Rough figures, taken from calculations and perturbed at random

approximate HSE06 run on HfZrO4 (Pc), F on the O site paired with the Zr vacancy, an ordered alloy (remark: F_O–v_Zr can rearrange into a lower defect) finished: -1/-3 level relative to the VBM = 1.71 eV
approximate HSE06 run on monoclinic HfO2, C on O's site next to S on O's site (remark: a level of C_O–S_O may be missing) finished: association energy for C_O(+1) + S_O(0) → C_O–S_O(+1) = 1.53 eV
approximate HSE06 run on rock-salt MgO, F_O-Sc_Mg complex finished: binding energy (positive if they attract) (Fermi level at mid-gap) = -0.58 eV
approximate HSE06 run on 2H-AlN, complex of beryllium in place of one aluminum atom and hafnium replacing an aluminum atom finished: association energy for Be_Al(0) + Hf_Al(+1) → Be_Al–Hf_Al(+1) = 0.19 eV
approximate HSE06 run on beta-Ga2O3 (C2/m), Si_Ga substitution paired with an extra, interstitial oxygen atom finished: binding energy in the neutral charge state = 1.15 eV
approximate HSE06 run on 4H-SiC (P63mc), complex of the F_i defect and C substituting for Si at nearest-neighbour separation (remark: the host may rearrange around C_Si–F_i(0); C_Si–F_i can rearrange into a lower defect) finished: binding energy with pair and constituents neutral = 1.23 eV
approximate HSE06 run on diamond cubic Si (Fd-3m), Zn_Si-C_i complex (remark: Zn_Si–C_i can rearrange into a lower defect) finished: -1/-2 ionization level above the VBM = 1.23 eV
approximate HSE06 run on germanium, P_Ge substitutional defect paired with Al substituting for Ge at nearest-neighbour distance finished: binding energy with the Fermi level at mid-gap = 0.8 eV
approximate HSE06 run on monoclinic ZrO2, complex of one Ga atom in place of a host Zr atom and the N_O substitutional defect at nearest-neighbour separation finished: location of ε(+3/+2) above the valence band edge = 1.23 eV
approximate HSE06 run on α-Al2O3, first-neighbour pair formed by a single Ca atom replacing Al and Ca substituting for Al (remark: the host may rearrange around Ca_Al–Ca_Al(+1)) finished: ε(+1/0) referenced to the valence band edge = 0.48 eV
approximate HSE06 run on bixbyite Sc2O3, nearest-neighbor pair of a H_i interstitial and a N atom occupying an O site finished: binding energy when E_F lies at mid-gap = 1.78 eV